Properties predicted by machine learning.

compound & method & remark & result \\
\hline
LaGaO3/PbZrO3, strained to LaScO3 (001) & an ML model of a dielectric-dependent hybrid+SOC & this method failed a lab check & barrier height for holes going from LaGaO3 to PbZrO3 -0.81 eV \\
Sr0.5Pb0.5ZrO3/BiInO3 on BaSnO3(001) & an ML model of a dielectric-dependent hybrid+SOC & this method failed a lab check & barrier height for holes going from Sr0.5Pb0.5ZrO3 to BiInO3 0.05 eV \\
KTaxSb1−xO3 (x = 0.5)/SrTiO3, strained to SrSnO3 (001) & an ML model of a dielectric-dependent hybrid+SOC & this method failed a lab check & barrier height for holes going from KTa0.5Sb0.5O3 to SrTiO3 -0.70 eV \\
NaTa0.5Sb0.5O3/BiGa0.25Sc0.75O3 on NaSbO3(001) & an ML model of a dielectric-dependent hybrid+SOC & this method failed a lab check & barrier height for holes going from NaTa0.5Sb0.5O3 to BiGa0.25Sc0.75O3 -1.77 eV \\
β-Al0.25In0.5Ga1.25O3/β-Al1.25In0.5Ga0.25O3, strained to β-Al1.5Ga0.5O3 (010) & an ML model of a dielectric-dependent hybrid+SOC & this method failed a lab check & barrier height for holes going from β-Al0.25In0.5Ga1.25O3 to β-Al1.25In0.5Ga0.25O3 0.31 eV \\
Ba0.5Pb0.5Zr0.5Ti0.5O3/NaSbO3, strained to BaHf0.25Ti0.75O3 (001) & an ML model of a dielectric-dependent hybrid+SOC & this method failed a lab check & barrier height for holes going from Ba0.5Pb0.5Zr0.5Ti0.5O3 to NaSbO3 1.15 eV \\
BaxCa1−xHfO3 (x = 0.5)/LaxY1−xLuO3 (x = 0.5), strained to KNb0.75Sb0.25O3 (001) & an ML model of a dielectric-dependent hybrid+SOC & this method failed a lab check & barrier height for holes going from Ba0.5Ca0.5HfO3 to La0.5Y0.5LuO3 -1.00 eV \\
BaSnO3/KNbO3, strained to Ba0.5Pb0.5HfO3 (001) & an ML model of a dielectric-dependent hybrid+SOC & this method failed a lab check & barrier height for holes going from BaSnO3 to KNbO3 -0.64 eV \\